Estimates, from a fitted model

Columns: ML-estimated hardness [GPa]; ML-estimated Debye temperature θ_D [K]; ML-estimated thermal conductivity k [W/(m K)]; ML-estimated bulk modulus K [GPa]; ML-estimated mean atomic volume [Å³ per atom]
Sn$_{7}$Ti$_{10}$ | 5.4 332 2.68 114 19.1
Sn$_{2}$Tl$_{2}$O$_{7}$ | 9 379 3.45 183 12.7
Zn$_{4}$AlScO$_{7}$ | 7.3 506 10.8 161 11.5
ZnSrSi | 3.8 337 4.41 54 24
Zr$_{0.2}$Ti$_{0.88}$Nb$_{0.9}$Cr$_{4.02}$ | 9 469 27.7 200 14.1
IrNi$_{3}$ | 1.6 395 63 230 11.8
PtSn$_{0.85}$Sb$_{0.12}$Bi$_{0.034}$As$_{0.0011}$ | 6.0 217 18.0 144 19.7
ZrSiS$_{4}$ | 3.7 319 2.85 44.7 22
orthorhombic Mn$_{2}$HoB$_{2}$ [Cmmm] | 7.9 485 17.9 122 12.0
Li0.0312Ni1.0088Si1.93 | 11 472 42.5 151 13.2
rhombohedral P$_{0.08}$As$_{0.92}$ [R-3m] | 2.1 269 5.8 41.6 22
CeCu2.2Si0.22Ge1.78 | 4.5 318 14.0 99 17.3
ZrNb2O7 [C2/m] | 8 451 2.52 129 13.8
RuMg$_{2}$ | 3.6 342 21.3 89 17.3
Zr$_{0.1}$Ta$_{0.9}$B$_{2}$ | 27 670 68 316 9.0
NiLiSi$_{2}$ | 6.5 517 35.0 110 12.9